Surrogate-model predictions

Crystal, Space group, Case, Functional, Result
wurtzite AlN, -, N interstitial next to substitutional Mg on the Al site, estimated HSE06, E_B (neutral) 2.57 eV
beta-Ga2O3, -, interstitial Cu beside Te on the O site, surrogate HSE06, binding energy (positive if they attract) (Te_O(+4) + Cu_i(+2) → Te_O–Cu_i(+6)) -1.55 eV
alpha-Al2O3, R-3c, first-neighbour pair formed by the Ta-on-Al substitution and an interstitial Cu atom, ML-predicted HSE06, binding energy (positive if they attract) (between neutral defects) 2.1 eV
diamond, -, Be on C's site next to Sc on C's site, ML-estimated HSE06, binding energy of the pair in charge state +1 5.74 eV
4H-SiC, -, complex of a Na_Si substitution and an O atom occupying a C site, ML-HSE06, binding energy for E_F pinned at the conduction band's bottom 2.98 eV
quartz-type GeO2, -, complex of Cl replacing an O atom and a Ga atom occupying an O site, ML-predicted HSE06, binding energy (Fermi level at mid-gap) 0.19 eV
silicon, -, interstitial Fe next to interstitial N, ML-predicted HSE06, "energy lowering upon pairing, Fe_i(0) + N_i(0) → Fe_i–N_i(0) 1.46 eV"
monoclinic ZrO2, -, Ba_Zr-F_i complex, ML-HSE06, binding energy (Fermi level at mid-gap) 0.47 eV
sinoite (Si2N2O), -, Cl on the N sublattice immediately neighbouring interstitial Cr, ML-estimated HSE06, binding energy for Cl_N(0) + Cr_i(+1) → Cl_N–Cr_i(+1) 0.88 eV
monoclinic HfO2, -, complex of Si substituting for Hf and substitutional Mo on the Hf site at nearest-neighbour separation, ML-estimated HSE06, defect-pair binding energy for Mo_Hf(+2) + Si_Hf(0) → Mo_Hf–Si_Hf(+2) 0.7 eV
zinc-blende GaAs, -, Ti_Ga-Ti_Ga complex, ML-HSE06, "complex binding energy, Ti_Ga(0) + Ti_Ga(+1) → Ti_Ga–Ti_Ga(+1) 0.09 eV"
wurtzite zinc monoxide, -, vanadium interstitial defect complexed with a hydrogen interstitial defect, ML-HSE, binding energy Eb for H_i[+] + vanadium_i[2+] → (H_i–vanadium_i)[3+] (positive = bound) -0.79 eV
tetragonal rutile SnO2, -, Ta_Sn-K_i complex, ML-HSE06, binding energy (positive if they attract) (Fermi level at the valence band's top) -0.26 eV
2H-MoS2, P63/mmc, complex of Mg occupying one Mo site and Fe at an interstitial site at nearest-neighbour separation, ML-predicted HSE06, complex binding energy for total charge +1 1.73 eV
bixbyite In2O3, Ia-3, Be at an In site next to Sn at an In site, ML-estimated HSE06, complex binding energy with E_F at the host's own trapped hole's level -0.59 eV
HfZrO4, Pc, "Ag_Zr-Ta_Hf pair, an ordered alloy", ML-HSE06, binding energy (positive if they attract) (Ag_Zr(-3) + Ta_Hf(0) → Ag_Zr–Ta_Hf(-3)) 0.21 eV